ML estimates:

According to ML-hybrid DFT (HSE06), Cr vacancy in DyCrO3 (space group R3c) (remark: further charges may be stable; 4f levels left out) has a transition level ε(+/0) measured from the VBM of 0.86 eV.
According to ML-r2SCAN with HSE06 band edges, a sulfur vacancy (V(S)) in N12 P6 S1 Zn4 (space group I-43m, #217) (remark: further charges may be stable) has a transition level ε(+/0) measured from the VBM of 2.38 eV.